| formula | space group | system | theory | remark | result |
|---|---|---|---|---|---|
| Y(TiO3)Cl | #14 | yttrium–titanium anti-site defect pair, charge: 0 | ML-r2SCAN+rVV10 | - | energy to exchange two nearby atoms 2.33 eV |
| DyAg3C3 | #148 | V_Ag^{×} defect, at the Ag-rich extreme | ML-r²SCAN | - | formation energy 0.51 eV |
| Ce3Fe5SbAs4N | #166 | - | ML-r²SCAN | - | predicted band gap 0.00 eV |
| amorphous Ge–Si–Se–S (44 at.% Ge, 9 at.% Si, 34 at.% Se and 13 at.% S) | - | - | ML-r2SCAN+D3 | a learned potential made the glass | predicted gap without tail states 1.49 eV |